Estimates for ideal, clean interfaces

Formula  Functional  Remark  Work of separation [J/m²]
Fm$\bar{3}$m Mg$_{2}$Ge(110)/P2$_{1}$/m HfS$_{3}$(001) stack  surrogate r2SCAN+rVV10  -  0.72
P6$_{2}$22 NbGe$_{2}$(10$\bar{1}$0)/C2/m MgV$_{2}$O$_{6}$(001) stack  surrogate r2SCAN+rVV10  this method failed a lab check: work of separation  1.36